Estimated by a model fitted to DFT

{"compound": "Al2O3", "space_group": "R-3c", "system": "Br migration by the interstitial mechanism, corundum, charge +3", "method": "estimated r²SCAN", "migration barrier [eV]": 2.66}
{"compound": "alpha-quartz silica", "system": "hafnium substituting for silicon neighboring iron substituting for silicon", "method": "ML-predicted HSE06", "pairing energy ((Fe(Si)–Hf(Si))^-1 from Fe(Si)^-1 + Hf(Si)^0, positive if bound) [eV]": -0.01}
{"compound": "gallium nitride (GaN)", "space_group": "P6_3mc, no. 186", "system": "germanium hopping between interstitial positions, wurtzite, q = 0", "method": "ML-estimated r²SCAN", "migration barrier [eV]": 1.11}
{"compound": "monoclinic HfO2", "space_group": "P21/c", "system": "Ba on Hf's site next to P on Hf's site", "method": "ML-predicted HSE06", "pairing energy ((Ba(Hf)–P(Hf))^-5 from Ba(Hf)^-2 + P(Hf)^-3, positive if bound) [eV]": -0.41}
{"compound": "4H-silicon carbide", "system": "vanadium substituting for silicon neighboring bismuth substituting for carbon", "method": "ML-predicted HSE06", "remark": "shallow levels aren't counted", "(+1/0) level relative to the valence band maximum [eV]": 1.55}
{"compound": "monoclinic ZrO2", "space_group": "P21/c", "system": "Fe on Zr's site next to interstitial F", "method": "ML-predicted HSE06", "pairing energy (E_F = E_v + E_g/2, positive if bound) [eV]": -0.06}
{"compound": "wurtzite aluminum nitride", "system": "aluminum divacancy", "method": "ML-predicted HSE06", "remark": "shallow levels aren't counted", "(−5/−6) level relative to the valence band maximum [eV]": 3.89}
{"compound": "diamond cubic silicon", "system": "cobalt in an interstitial position neighboring a platinum substitutional", "method": "surrogate HSE06", "remark": "shallow levels aren't counted", "(+1/0) level's depth below the conduction band minimum [eV]": 0.66}